ML-r2SCAN+rVV10 predicts that neutral V_Se in Cu2BeGeSe4 in No. 82 (Se-rich) has a ΔEf of 2.34 eV.

ML-r2SCAN+rVV10 gives a neutral Te vacancy in Rb3NbTe4 in Pnma (Te-rich) a ΔEf of 3.03 eV.

ML-DFT-r2SCAN predicts that neutral V_La in La3InN in No. 63 (La-rich) has a ΔEf of 1.95 eV.

ML-DFT-r2SCAN gives a neutral Ta vacancy in Ba3Ta2VO9 in P-3m1 (Ta-rich) a ΔEf of 5.10 eV.

ML-DFT-r2SCAN predicts that neutral V_Ge in Ag3Ge3Rh in No. 62 (Ge-rich) has a ΔEf of 0.82 eV.

ML-DFT-r2SCAN gives neutral V_Mg in Y5MgBi2SbRu2 in No. 99 (Mg-rich) a ΔEf of 0.72 eV.

ML-r2SCAN+rVV10 predicts that neutral V_Ag in ordered AgTe1.5S0.5 in No. 9 (Ag-rich) has a ΔEf of 0.38 eV.

ML-DFT-r2SCAN gives neutral v_N in Al35VN36 in No. 156 (N-rich) a ΔEf of 4.82 eV.

ML-r2SCAN+rVV10 predicts that neutral V_Te in NaSnSbTe3 in No. 12 (Te-rich) has a ΔEf of 1.63 eV.

ML-r2SCAN+rVV10 predicts that neutral V_Ag in Ag2BeGeTeSe3 in No. 1 (Ag-rich) has a ΔEf of 0.48 eV.

ML-DFT-r2SCAN gives neutral V_O in Ba20Ga5Ir7O44 in No. 6 (O-rich) a ΔEf of 1.96 eV.

ML-r2SCAN+U gives neutral V_O in Li2NiGeO4 in No. 31 (O-rich) a ΔEf of 4.12 eV.

ML-DFT-r2SCAN predicts that neutral V_Te in MnFeTe4 in No. 10 (Te-rich) has a ΔEf of 1.06 eV.

ML-DFT-r2SCAN predicts that neutral V_I in GdPr2O4I in No. 123 (I-rich) has a ΔEf of 4.02 eV.

ML-DFT-r2SCAN predicts that neutral V_P in Sr3AsP in No. 14 (P-rich) has a ΔEf of 3.59 eV.

ML-r2SCAN+rVV10 gives a neutral Bi vacancy in Sr8Bi2Te5 in I4/mmm (Bi-rich) a ΔEf of 3.20 eV.

ML-DFT-r2SCAN predicts that neutral V_S in Ca(SCN)2 in No. 15 (S-rich) has a ΔEf of 1.25 eV.

ML-DFT-r2SCAN predicts that neutral V_Ni in MgNiSn4 in No. 63 (Ni-rich) has a ΔEf of 0.85 eV.

ML-r2SCAN+rVV10 gives neutral V_Br in NaNpCd2SnBr11 in No. 139 (Br-rich) a ΔEf of 1.96 eV.

ML-r2SCAN+rVV10 gives neutral V_Se in GeTeSe in No. 12 (Se-rich) a ΔEf of 1.11 eV.

ML-r2SCAN+rVV10 predicts that a neutral Sc vacancy in K6Y2Ho3ScTe12 in C2/m (Sc-rich) has a ΔEf of 6.67 eV.

ML-DFT-r2SCAN predicts that neutral V_In in Co2InC in No. 12 (In-rich) has a ΔEf of 1.32 eV.

ML-DFT-r2SCAN predicts that neutral V_N in Re7CN2 in No. 194 (N-rich) has a ΔEf of 1.49 eV.

ML-DFT-r2SCAN gives neutral V_Zn in BaMg2NiZn in No. 123 (Zn-rich) a ΔEf of 1.41 eV.

ML-DFT-r2SCAN predicts that a neutral Ca vacancy in Ca4La2PdPt2 in Pnma (Ca-rich) has a ΔEf of 1.39 eV.

ML-DFT-r2SCAN gives a neutral Nb vacancy in HfRh2Nb2W12Os2 in C2/m (Nb-rich) a ΔEf of 3.69 eV.

ML-DFT-r2SCAN gives a neutral Rh vacancy in La3Rh7Pd2 in R-3m (Rh-rich) a ΔEf of 1.24 eV.

ML-DFT-r2SCAN predicts that a neutral Sr vacancy in Sr5CaAg2 in Immm (Sr-rich) has a ΔEf of 0.99 eV.

ML-DFT-r2SCAN gives neutral V_O in Sr2MoO4 in No. 139 (O-rich) a ΔEf of 5.38 eV.

ML-DFT-r2SCAN predicts that neutral V_Mo in ZrMo2Ru in No. 71 (Mo-rich) has a ΔEf of 2.55 eV.

ML-DFT-r2SCAN predicts that a neutral N vacancy in Pr2HoTaN4 in C2/c (N-rich) has a ΔEf of 3.78 eV.

ML-DFT-r2SCAN gives neutral V_Al in GaAlO3 in No. 155 (Al-rich) a ΔEf of 13.18 eV.